Estimated by a model fitted to DFT

rock-salt indium monotelluride (100)/monoclinic CuAl(001) was studied in ML-r2SCAN+rVV10, where its work of separation equals 1.3 J/m^2.
Pm-3m SrTl(100) on P4/nmm AgLaOS(001) was studied in ML-r2SCAN+rVV10 (remark: this method failed a lab check: work of separation), where its work of separation equals 2.3 J/m^2.
Within ML-r2SCAN+rVV10, P4/mmm CoPt(001) on Fm-3m Co2MnSi(111) is found to have a work of separation of 4.7 J/m^2.
Within ML-r2SCAN+rVV10, orthorhombic strontium pyrotantalate (010)/cubic silicon(110) is found to have a work of separation of 1.1 J/m^2.
monoclinic tantalum diantimonide (10-1)/cubic TiIr3(100) was studied in ML-r2SCAN+rVV10, where its work of separation equals 3.1 J/m^2.
tetragonal CoGa3(001)/tetragonal KGa3(112) was studied in ML-r2SCAN+rVV10 (remark: this method failed a lab check: work of separation), where its work of separation equals 2 J/m^2.
tetragonal titanium hydride (101)/fcc rhodium(100) was studied in ML-r2SCAN+rVV10, where its work of separation equals 4.4 J/m^2.
Within ML-r2SCAN+rVV10, I41md NbP(001) on I4/mcm Zr2Si(001) is found to have a work of separation of 4.7 J/m^2.
Within ML-r2SCAN+rVV10, monoclinic niobium diarsenide (10-1)/zircon-type hafnium silicate (101) (remark: this method failed a lab check: work of separation) is found to have a work of separation of 0.6 J/m^2.
hexagonal Ti2InN(0001)/rhombohedral lanthanum aluminate (10-11) was studied in ML-r2SCAN+rVV10 (remark: this method failed a lab check: work of separation), where its work of separation equals 2 J/m^2.
a chromium(110) coating on vanadium pentoxide (001) (shcherbinaite structure) was studied in ML-r2SCAN+rVV10 (remark: this method failed a lab check: a work of adhesion's change between two substrates), where its work of separation equals 2.2 J/m^2.
orthorhombic La3TaO7(100)/cubic barium oxide (100) was studied in ML-r2SCAN+rVV10, where its work of separation equals 0.9 J/m^2.